Crystal & Symmetry & Case & Functional & Remark & Result \\
\hline
Zr3V2Ga6 intermetallic & R-3m, rhombohedral & (0001)-oriented surface & ML-DFT (r2SCAN) & - & work function 3.9 eV \\
LiCuZr2F11 & P-1 & - & ML-DFT (r2SCAN) & - & CBM effective mass 32 mₑ \\
AsCdInS & Pca21, orthorhombic & - & ML-r2SCAN+rVV10 & - & mh* 0.6 mₑ \\
tantalum tungsten indium sulfide (Ta4W4InS) & I4mm, tetragonal & (001)-oriented surface & ML-r2SCAN+rVV10 & - & work function 3.9 eV \\
RbTb2AuS4 & Cmcm & (112) surface & ML-DFT (r2SCAN) & 4f levels left out & ionization energy 4.6 eV \\
a-Si0.8Ca0.2O1.8/GaN & - & - & ML-r2SCAN with hybrid band edges & a learned potential made the glass; this method failed a lab check & conduction-band offset (insulator minus the semiconductor) 3.6 eV \\
film of Co2Si on In2AsP(110) & - & - & ML-DFT (r2SCAN) & - & interfacial energy 1.4 J m-2 \\
a-Al2O3 with a Rh3W metal gate & - & - & ML-DFT (r2SCAN) & a learned potential made the glass & W_sep (unrelaxed) 1.5 J m-2 \\
Li8Mn3O15Si4 & C2, monoclinic & (011)-oriented surface, from the bulk band edges & ML-hybrid DFT (HSE06) & - & ionization energy 5.3 eV \\
single-layer HfS2 on a Ru(0001) electrode & - & - & ML-r2SCAN+rVV10 with HSE06 band edges & this method failed a lab check & electron injection barrier 0.4 eV \\
Sc2IrIn & Fm-3m & - & ML-r2SCAN+rVV10 & - & rigidity modulus 37 GPa \\
O37SSn4Zr16 & P1, triclinic & - & ML-DFT (r2SCAN) & - & bulk elastic modulus 146 GPa \\
BaSnO3(100) (Pm-3m) contacted by Ti2AlC(0001) (P63/mmc) & - & - & ML-r2SCAN+rVV10 with HSE06 band edges & this method failed a lab check & electron injection barrier -0.8 eV \\
scandium iron copper germanide (Sc2FeCuGe4) & Amm2, orthorhombic & - & ML-DFT (r2SCAN) & - & E_f -0.4 eV per atom \\
palladium titanium phosphide (PdTi4P3) & P63/mmc, hexagonal & - & ML-DFT (r2SCAN) & - & E_f -1.2 eV per atom \\
scandium manganese sulfide (Sc4MnS) & Pnma, orthorhombic & - & ML-DFT (r2SCAN) & - & E_f -0.7 eV per atom \\
K6Se9Sn2Te4 & P31, trigonal & point defect v_Se^{0}, selenium chemical potential at its upper limit & ML-DFT (r2SCAN) & - & ΔEf 0.8 eV \\
vanadium manganese phosphide (VMnP) & Pnma, orthorhombic & (001)-oriented surface & ML-DFT (r2SCAN) & - & work function 4.1 eV \\
As4CdIn4S & R3m, rhombohedral & point defect Ni_In & ML-hybrid DFT (HSE06) & further charges may be stable & trap level Et − Ev (0/1-) 0.1 eV \\
amorphous As16S4Se80 & - & - & an ML model of a learned potential & - & dens. 4.1 g/cc \\
lithium scandium iodide (LiSc2I6) & P-1, triclinic & - & ML-hybrid DFT (HSE06) & - & predicted electronic band gap 1.1 eV \\
lead bismuth selenide (PbBi4Se) & P3m1, trigonal & (11-20)-oriented surface & an ML model of the study of adsorption in HSE06+D4 (starting from r2SCAN's structures) & - & energy change on oxygen adsorption using the HSE06 hybrid functional with Grimme's D4 dispersion 1.1 eV \\
amorphous Zr76Cr24 oxide & - & - & ML-r2SCAN+rVV10 & a learned potential made the glass & dens. 5.3 g/cc \\
ZnMnIn4Se8 & C2 & - & ML-hybrid DFT (HSE06) & - & predicted electronic band gap 1.8 eV \\